Estimates from a network trained on simulations for possibly hypothetical materials:

ML-r2SCAN meta-GGA run on Eu3(CO2)2 (space group No. 71) finished: Debye temperature = 312 K
ML-r2SCAN meta-GGA run on Y5Co2In4 (space group Pbam) finished: Debye temperature = 289 K
ML-r²SCAN+rVV10 run on CsLaSnS4 (space group No. 4) finished: Debye temperature = 187 K
ML-r2SCAN meta-GGA run on SrCuIn5 (space group No. 83) finished: Debye temperature = 184 K